Surrogate-model predictions

## sphalerite-type CdTe, nearest-neighbour pair of Hf on the Cd sublattice and S occupying one Te site
ML-HSE06 results
remark: shallow levels aren't counted
transition level for +2/0 relative to the VBM: 1.37 eV

## Ge (Fd-3m), -1 state of diffusing P interstitials, diamond-cubic
ML-r2SCAN results
kinetic barrier to long-range diffusion: 0.62 eV

## wurtzite GaN, interstitial O immediately neighbouring one Cl atom in an interstitial position
ML-HSE06 results
binding energy in the neutral charge state: 0.97 eV

## α-quartz SiO2, substitutional As on the Si site and the Zn_Si substitutional defect side by side
surrogate HSE06 results
complex binding energy, As_Si(-1) + Zn_Si(-2) → As_Si–Zn_Si(-3): -1.37 eV

## hafnon (HfSiO4), Co interstitial next to the Si monovacancy
surrogate HSE06 results
neutral complex dissociation energy: 8.15 eV

## SiC (F-43m), P atom at an interstitial site in charge state +3, 3C
surrogate r2SCAN results
migration energy: 2.38 eV

## In2O3, interstitially diffusing Mn carrying total charge +1, bixbyite
ML-r2SCAN results
activation energy for migration: 0.75 eV

## wurtzite ZnO, vacancy on the O site beside C substituting for Zn
surrogate HSE06 results
binding energy for all-neutral constituents: 0.91 eV

## monoclinic ZrO2, Al_Zr substitutional defect in the first coordination shell of As at a site normally held by Zr
ML-predicted HSE06 results
remark: shallow levels aren't counted
E(-2/-4) − E_VBM: 4.71 eV

## BN (F-43m), substitutional Ta on the B site and the S_N substitutional defect on neighbouring sites
surrogate HSE06 results
binding energy, neutral complex from neutral partners: 1.93 eV

## β-Ga2O3, V_Ga-N_i pair
ML-estimated HSE06 results
defect-pair binding energy for v_Ga(-3) + N_i(+1) → v_Ga–N_i(-2): 2.8 eV

## tetragonal SrTiO3 (I4/mcm), complex of calcium replacing a titanium atom and a sodium atom occupying a titanium site
surrogate HSE06 results
charge-neutral pair binding energy: 0.74 eV

## quartz-type GeO2, 1NN complex of the C_O substitutional defect with P substituting for O
estimated HSE06 results
remark: shallow levels aren't counted
distance of the +1/0 level below the conduction band: 2.1 eV

## sinoite (Si2N2O), O vacancy beside a Hf atom occupying a Si site
surrogate HSE06 results
stabilization energy of the pair in Hf_Si(0) + v_O(+2) → Hf_Si–v_O(+2): 1.37 eV

## Hf0.5Zr0.5O2 in hafnia's polar orthorhombic form, with Hf and Zr in alternate (001) planes, Cd occupying one Hf site in the first coordination shell of a single N atom replacing O
estimated HSE06 results
neutral binding energy: 2.99 eV

## wurtzite AlN (P63mc), iron atom occupying an aluminum site paired with sulfur at a nitrogen site
surrogate HSE06 results
binding energy (positive if they attract) (Fe_Al(0) + S_N(+1) → Fe_Al–S_N(+1)): 0.25 eV

## cubic BAs, Be_B-Zn_B complex
surrogate HSE06 results
pair binding energy at total charge 0: 0.49 eV

## crystalline InGaZnO4, with Ga and Zn ordered in rows, Na on the Zn sublattice in the first coordination shell of the Lu_Ga substitutional defect
ML-HSE06 results
binding energy with the Fermi level at mid-gap: 0.04 eV

## Si, vacancy-mediated Co_Si (V_Si partner) [0], diamond-cubic
ML-r2SCAN results
migration barrier: 1.2 eV

## wurtzite BeO, Cu substituting Be and migrating via a Be vacancy [-1]
estimated r2SCAN results
long-range migration barrier: 2.07 eV

## zinc-blende GaAs, 1NN complex of Be occupying one Ga site with Lu substituting for Ga
ML-HSE06 results
E_B (neutral): 0.1 eV

## zircon-type ZrSiO4, Re occupying one Si site with the Be_Si substitutional defect as its nearest neighbour
estimated HSE06 results
binding energy of the +3 complex: 0.21 eV

## C (Fd-3m), C_i-F_i pair
surrogate HSE06 results
remark: shallow levels aren't counted
transition level above valence band (0/-1): 2.34 eV

## α-Al2O3, nearest-neighbour configuration of interstitial F and C occupying one O site
surrogate HSE06 results
remark: shallow levels aren't counted
(+1/0) level measured from the valence band maximum: 3.67 eV